# Output of a DFT surrogate for known or invented materials (not calculations)

Formula  Symmetry  System  Functional  Remark  Result
monoclinic NiWO4(120) covered by cubic ScS(100)  -  -  ML-r2SCAN+rVV10 with HSE06 band edges  this method failed a lab check  electron barrier 0.60 eV
LaGaBi2  P4/mmm  -  ML-r2SCAN+rVV10  -  estimated band gap 0.00 eV
orthorhombic CoMgO4V  Cmcm, no. 63  F_O  ML-DD-RSH-CAM  further charges may be stable  transition level above valence band (0/-1) 3.59 eV
Sn(100) on top of MgO(001) (rock salt structure)  -  -  ML-r2SCAN+rVV10  this method failed a lab check  work of separation 0.43 J/m²
orthorhombic CaZn2Hf2O7·H2O  Aea2, no. 41  Ca–Zn antisite pair, charge: 0  ML-r2SCAN  -  energy to exchange two nearby atoms 1.81 eV
rhombohedral Ca2Sb2Y  R-3m, no. 166  -  ML-r2SCAN+rVV10  -  bulk modulus 39.7 GPa
orthorhombic Al3PtRhSi  Cmc2_1, no. 36  -  ML-r2SCAN  -  plasma frequency 4.43 eV
hexagonal B2Cu6Hf5Sb9  P-6m2, no. 187  -  ML-r2SCAN  -  phonon-limited resistivity at 300 K 42.3 μΩ cm
monoclinic F4NiSn  C2/c, no. 15  (100) slab  ML-r2SCAN+U  -  ionization energy 6.01 eV
triclinic Cs3F4InO20Te8  P-1, no. 2  -  ML-r2SCAN  -  electronic permittivity by r2SCAN 3.62
amorphous yttrium barium aluminum oxide (Y0.47Ba0.34Al0.19O1.33)  -  -  ML-r2SCAN+rVV10  a learned potential made the glass  formation energy -3.47 eV/atom
ZnAlSbTe  R3m  Mg on Al's site  ML-r2SCAN+rVV10 with HSE06 band edges  further charges may be stable  transition level above valence band (0/-1) 0.03 eV